Ba in Ag at 800 K by ML-r2SCAN meta-GGA → free energy of segregation to grain boundaries -1.30 eV
CrIr(PO4)2 (space group P21/m), (011) surface, from the bulk band edges by ML-HSE06 hybrid DFT → ionization potential 7.99 eV
orthorhombic MoTa<sub>3</sub>V<sub>2</sub>(2 0 1) surface (space group Cmmm, #65) by ML-r2SCAN meta-GGA → work function 4.49 eV
amorphous Ge<sub>0.05</sub>Te<sub>0.73</sub>Se<sub>0.22</sub> by ML-r²SCAN+rVV10 (remark: a learned potential made the glass) → formation energy 0.09 eV/atom